A fitted model's guesses for materials that may not exist:

With ML-r2SCAN meta-GGA, we obtain for Sr2Cu6P5 [I4/mmm] a reflectance (633 nm) of 39.1 %.
With ML-r2SCAN meta-GGA, we obtain for Sr2MnScO6 [Fm-3m] a reflectance (633 nm) of 8.9 %.